Calculated results with some random noise added

formula & symmetry & system & functional & remark & result \\
\hline
alpha-SnO & P4/nmm & K on Sn's site next to interstitial H & approximate HSE06 & - & Eb (positive means attraction) for (K_Sn–Hᵢ)× from K_Sn′ + Hᵢ• 0.58 eV \\
monoclinic ZrO₂ & P2₁/c, No. 14 & vacancy-titanium pair (Vac_Zr–Ti_Zr) & approximate HSE06 & the host may rearrange around Ti_Zr–v_Zr(0); Ti_Zr–v_Zr can rearrange into a lower defect; the host may rearrange around v_Zr(0); v_Zr can rearrange into a lower defect & Eb (positive means attraction) for neutral pair from neutral constituents 1.26 eV \\
h-BN & P6₃/mmc, No. 194 & oxygen-oxygen pair (O_N–O_N) & approximate HSE06 & the host may rearrange around O_N–O_N(-2) & (-1/-2) charge transition level above the VBM 5.68 eV \\
HfZrO4 & Pc & F on O's site next to Sc on Hf's site, an ordered alloy & approximate HSE06 & - & Eb (positive means attraction) for (F_O–Sc_Hf)′′ from F_O′ + Sc_Hf′ 0.35 eV \\
4H-SiC & P63mc & As on Si's site next to interstitial C & approximate HSE06 & - & Eb (positive means attraction) for (As_Si–Cᵢ)× from As_Si• + Cᵢ′ 0.61 eV \\
orthorhombic Si₂N₂O & Cmc2₁, No. 36 & hydrogen-oxygen pair (Hᵢ–O_N) & approximate HSE06 & - & Eb (positive means attraction) for (O_N–Hᵢ)× from O_N• + Hᵢ′ 2.57 eV \\
low quartz (SiO₂) & - & nitrogen-magnesium pair (N_O–Mg_Si) & approximate HSE06 & Mg_Si–N_O(-3) may not be converged; Mg_Si–N_O can rearrange into a lower defect & Eb (positive means attraction) for Fermi level at the conduction band minimum -1.87 eV \\
zinc-blende ZnSe & - & Vac_Zn-mediated Sn_Zn diffusion, q = 0 & approximate r2SCAN & - & migration energy (Em) for three-dimensional transport 1.09 eV \\